Estimates, from a fitted model

For each compound: ML-estimated average volume per atom [Å³]; ML-estimated bulk modulus [GPa]; ML-estimated highest phonon frequency ω_max [cm⁻¹]; ML-estimated Debye temperature [K]
Cu1 F7 Na2 Rh1 = 12.5 50 621 325
F4 I10 Mo1 N2 O2 Ru2 = 28 16 1028 129
Cu0.92Co0.08S2 = 16.7 80 457 370
AgH2CSBr3O4 [P21/c] = 17.7 13 2833 161
MgCu4I6 = 30 26 232 152
Fe2 O4 Sc1 = 11.5 150 672 510
Cs1 Cu4 In6 = 22 51 203 212
Ga2 Na3 Nd1 O6 = 13.9 80 707 408
Gd1 S6 Tm3 = 23 80 339 277
Br3 Co3 Gd1 H6 O6 = 13.1 41 2390 298
SNi3Pb2 = 17.0 80 319 196
Cl11 Cs1 Ge1 Ta3 = 25 23 411 166
B6 Mn1 Si6 Y4 = 13.6 130 713 584
Cd3Cl2N4C2 = 16.5 48 1849 230
Zr₀.₉₉Hf₀.₀₁V₂O₇ = 17.2 49 1024 376
Bi1 Mg1 Pt1 = 22 100 208 207
CaAl6Tl2Ge2O15 = 13.9 79 972 419
Ge6 Li1 Rh6 = 14.9 160 369 355
NbH₇C₄N₂I₆ = 21 10 2888 153
Co1 H8 O12 V2 Zn2 [Pnma, #62] = 9.6 57 2514 420
CoPH9Ga6Br3 = 16.6 19 1904 211
MgGdCu4 = 15.9 90 276 284
Au6 Rb4 Se5 [P6̄2c, #190] = 30 16 243 104
ordered Ba₀.₅Sr₀.₅F₂ = 18.0 60 308 314